ML-r2SCAN gives the (011) IrP3O9 surface [P-1] (from the bulk band edges) an IP of 7.65 eV.

ML-HSE06 gives the (100) POF3 surface [P2_1/c] (from the bulk band edges) an IP of 10.34 eV.

ML-r2SCAN predicts that the (211) surface of Ca4Al6WO16 [I-4] (from the bulk band edges) has an IP of 6.97 eV.

ML-HSE06 gives the (112) surface of AuSbO4 [P-4m2] (from the bulk band edges) an IP of 8.71 eV.